## Ta6Nb5 in C2/m, (001) surface
ML-r²SCAN+rVV10 results
work function: 3.96 eV

## TaTi11B4C2N3(120) surface in Amm2, orthorhombic
ML-DFT-r2SCAN results
work function: 3.86 eV

## Mg3NbSb3Te12As(0001) surface in P63/mmc, hexagonal
ML-DFT-r2SCAN results
work function: 5.43 eV

## Hf4TiAg(110) surface in P4/mmm, tetragonal
ML-DFT-r2SCAN results
work function: 4.02 eV

## SmAsBr(001) surface in P4/nmm, tetragonal
ML-r²SCAN+rVV10 results
work function: 4.30 eV

## BaZnSn2(001) surface in Cmcm, orthorhombic
ML-DFT-r2SCAN results
work function: 3.52 eV

## Fe in I-43m, (110) surface
ML-DFT-r2SCAN results
work function: 4.71 eV

## Ti9In4C6(10-17) surface in R-3m, rhombohedral
ML-DFT-r2SCAN results
work function: 3.95 eV

## Y12Co6Ga(310) surface in Im-3, cubic
ML-DFT-r2SCAN results
work function: 3.11 eV

## CaLa2Co4Ga2(31-1) surface in C2/m, monoclinic
ML-DFT-r2SCAN results
work function: 3.20 eV

## Sc6IrCu2(121) surface in Immm, orthorhombic
ML-DFT-r2SCAN results
work function: 3.36 eV

## CaHfPt(001) surface in P4/nmm, tetragonal
ML-DFT-r2SCAN results
work function: 2.36 eV